Estimates for ideal, clean interfaces

Ta(110) deposited on LaInO3(001) by ML-r²SCAN+rVV10 (remark: this method failed a lab check: a work of adhesion's change between two substrates) => work of interfacial separation per unit area 3.73 J/m2
P21/m Ta2Se3(10-1) on Fm-3m SrF2(110) by ML-r²SCAN+rVV10 (remark: this method failed a lab check: work of separation) => interface separation energy 0.29 J/m2